{"formula": "gadolinium(III) iodide (GdI3)", "sg": "P63/mcm, No. 193", "case": "300 K", "xc": "ML-r2SCAN+U+rVV10", "isotopically pure lattice thermal conductivity [W/(m K)]": 0.87}